We used a machine-learned model to estimate what the named method would give for every value below; these are not calculations or measurements. Some random noise has been added.

The table lists the ML-predicted r²SCAN segregation energy (minimum dopant energy over interface sites minus its energy within the semiconductor) for the Y2O3/SiGe (100) interface with substitutional Te on the Si site (remark: an idealized interface; a learned potential made the glass) as -1.9 eV.
ML-predicted r²SCAN | substitutional As at the interface of Si (100) with an overlayer of Zr5Ge3 (Mn5Si3 type) (remark: an idealized interface) | bulk-to-interface segregation energy | about -1.4 eV
The interface segregation energy for the Mo3Ge/Si (110) interface with Sn substituting for Si (remark: an idealized interface), according to ML-predicted r²SCAN, is -0.8 eV.
According to ML-predicted r²SCAN, the bulk-to-interface transfer energy (dopant energy at the best interface site minus that in the semiconductor) for one Cl atom in an interstitial position at the plane of contact between CaSi and SiGe (100) (remark: an idealized interface) equals about -4.2 eV.
The ML-predicted r²SCAN functional places the bulk-to-interface transfer energy (dopant energy at the best interface site minus that in the semiconductor) for Be on a host lattice site located at the Ge (111)/Y (hcp) boundary (remark: an idealized interface) at -0.77 eV.
Note on Li at an interstitial site located at the Ge (110)/Os (hcp) boundary (remark: an idealized interface): segregation energy per dopant atom with ML-predicted r²SCAN is -0.88 eV.
In ML-predicted r²SCAN, the bulk-to-interface segregation energy associated with substitutional As at the interface of ZrW2 (relaxed from COD 1540828) on Si (100) (remark: an idealized interface) is about -0.70 eV.
If you need the segregation energy (dopant energy at the best interface site minus that inside the semiconductor) for the ErBi/Si (110) heterointerface hosting Cr at an interstitial site (remark: an idealized interface), ML-predicted r²SCAN gives -1.1 eV.
Turning to the S_i defect sitting between the Lu film and the Si (111) surface (remark: an idealized interface), the ML-predicted r²SCAN interfacial dopant segregation energy amounts to -3.27 eV.
The ML-predicted r²SCAN result for the segregation energy (best interface site versus semiconductor bulk, negative values favour pile-up) of an interstitial Zn atom at the MnSi/SiGe (100) interface (remark: an idealized interface) is -1.9 eV.
If you need the best-site segregation energy (interface minus semiconductor interior) for the P-on-Si substitution at the buried interface of WGe2 (MoSi2 type)-covered Si (110) (remark: an idealized interface), ML-predicted r²SCAN gives -0.6 eV.
The predicted best-site segregation energy (interface minus semiconductor interior) for the Hf_i defect where TiAl3 meets Ge (111) (remark: an idealized interface), using ML-predicted r²SCAN, is -2.42 eV.
The ML-predicted r²SCAN functional places the solute segregation energy (energy with the dopant at its preferred interface site less that with it in the semiconductor) for an interstitial Al atom at the interface between W5Si3 and Si (111) (remark: an idealized interface) at -2.2 eV.
ML-predicted r²SCAN | an interstitial Pt atom at the buried interface of Zn (hcp)-covered Si (100) (remark: an idealized interface) | interfacial dopant segregation energy | -2.8 eV
Going by ML-predicted r²SCAN, the segregation energy (best interface site versus semiconductor bulk, negative values favour pile-up) for the Mn_i defect at the interface between SnO2 and Si (100) (remark: an idealized interface; a learned potential made the glass) should be -0.46 eV.
Our ML-predicted r²SCAN estimate of the interfacial segregation energy (energy at the preferred interface site, taking the semiconductor interior as zero) for RhSn2 on Si (111) with Mn at an interstitial site at the interface (remark: an idealized interface) is -1.5 eV.
The predicted segregation energy (negative when the best interface site is more stable than a site inside the semiconductor) for the TiSi2 (C54)/SiGe (110) interface with In substituting for Si (remark: an idealized interface), using ML-predicted r²SCAN, is about -0.52 eV.
What does ML-predicted r²SCAN give for the interfacial segregation energy of the Sb_Si substitutional defect at the boundary between SiGe3 (001) and a film of Y0.9Hf0.1O1.55 (remark: an idealized interface; a learned potential made the glass)? about -0.06 eV.
